Provenance: each value below was estimated by a machine-learned model emulating the named method, and none was calculated or measured. Some random noise has been added.

If you need the interface segregation energy for one nitrogen atom in an interstitial position at the boundary between Si (100) and a film of a-B$_{0.9}$Hf$_{0.1}$O$_{1.55}$ (remark: an idealized interface; a learned potential made the glass), ML-estimated r2SCAN gives about -1.1 eV.
Based on ML-estimated r2SCAN, the interfacial segregation energy for nitrogen substituting for Si at an interface site in the Ag/SiGe (100) stack (remark: an idealized interface) is estimated at -1.5 eV.
For substitutional antimony located at the SiGe (100)/a-La$_{0.9}$Ga$_{0.1}$O$_{1.5}$ boundary (remark: an idealized interface; a learned potential made the glass), we find the ML-estimated r2SCAN segregation energy per atom (most stable interface position minus a position inside the semiconductor) to be -0.57 eV.
For the E_bind for neutral defects (positive if bound) for Si-site In paired with a Ta interstitial (In_Si–Ta_i) in 4H-silicon carbide, the ML-estimated HSE06 value is about 3.0 eV.
Modelling the Hf$_{i}$-Mg$_{Si}$ associate in Hf1 O4 Si1 (I4$_1$/amd) with ML-estimated HSE06, one finds that the association energy (neutral defects, energy cost of separating the pair) is about 9.91 eV.
The ML-estimated r2SCAN functional places the solute segregation energy (energy with the dopant at its preferred interface site less that with it in the semiconductor) for the oxygen interstitial where Tl meets Ge (111) (remark: an idealized interface) at -0.78 eV.
In this work, the best-site segregation energy (interface minus semiconductor interior) for the Ag_i defect at the SiGe (100) face beneath a layer of Mg (hcp) (remark: an idealized interface) at the ML-estimated r2SCAN level is -2.9 eV.
[ML-estimated HSE06] The pair binding energy (neutral pair from neutral constituents, positive if bound) for C on O's site next to interstitial Hf in tetragonal SrTiO3 (I4/mcm) is 3.91 eV.
For a system consisting of the Ta/Si (110) heterointerface hosting a single tin atom replacing Si (remark: an idealized interface), the ML-estimated r2SCAN best-site segregation energy is about -0.5 eV.
The ML-estimated HSE06 functional places the pairing energy for neutral pair from neutral constituents (isolated defects minus complex) for a vacancy of B next to Cu on B's site in h-BN (P63/mmc) at 3.94 eV.
Going by ML-estimated HSE06, the binding energy Eb (positive if bound) for neutral pair from neutral constituents for Pd in an interstitial position next to a W-on-Sc substitution in cubic scandium oxide should be 1.3 eV.
The pair binding strength (energy by which the neutral pair lies below its separate neutral constituents) obtained with ML-estimated HSE06 for monolayer WSe$_2$ containing an added manganese atom on top of the layer and the Si_W substitutional defect as nearest neighbours is about 4.07 eV.
For Sc on B's site next to interstitial N in h-BN (P63/mmc), the ML-estimated HSE06 binding energy (positive if they attract) (between neutral defects) is 1.2 eV.
ML-estimated HSE06 binding energy (positive if they attract) (between neutral defects) for the hydrogen-nitrogen pair (H_Se–N_i) in 2H-Se2W: 3.57 eV.
In this work, the interstitial trapping energy for the gold interstitial bound to a single Bi2V defect in diamond cubic Si (Fd-3m) (remark: all defects neutral) at the ML-estimated HSE06 level is 3.8 eV.
